Surrogate-model predictions

{"formula": "Ca(111) on Hf-ended SrHfO3(010) (orthorhombic perovskite structure)", "xc": "ML-r²SCAN+rVV10", "remark": "this method failed a lab check: a work of adhesion's change between two substrates", "interface separation energy [J m-2]": 1.3}
{"formula": "Pnnm Zr2Se(010) on P63/mcm Ti5Si3(0001)", "xc": "ML-r²SCAN+rVV10", "work of separation per unit area [J m-2]": 3.13}